Surrogate-model predictions for materials that may not exist (not simulated directly)

Calculations on Ga3YFe4O12 in R3 with ML-HSE06 yield an electronic part of the relative permittivity (ε_el) of 4.86.

Calculations on BaMn₂GaO₆ in P1, No. 1 with ML-HSE06 yield an electronic part of the relative permittivity (ε_el) of 5.29.

Calculations on AgFeGe₂O₆ in C2/c, No. 15 with ML-HSE06 yield an electronic part of the relative permittivity (ε_el) of 3.90.

With ML-r2SCAN, we obtain for Na3Be3WNO9 in R3 an electronic part of the relative permittivity (ε_el) of 2.75.

Calculations on C₁₂H₁₀CoKN₁₀ in P1, No. 1 with ML-r2SCAN yield an ε_elec from r2SCAN of 2.59.

With ML-HSE06, we obtain for SrMnO₂ in P4̄2₁m, No. 113 an electronic part of the relative permittivity (ε_el) of 3.87.

With ML-r2SCAN, we obtain for MgPdReON3 in P-4m2 an ε_elec from r2SCAN of 8.4.

With ML-HSE06, we obtain for Ag₃Hg₃As₃Se₄S₈ in Pc, No. 7 an electronic part of the relative permittivity (ε_el) of 6.77.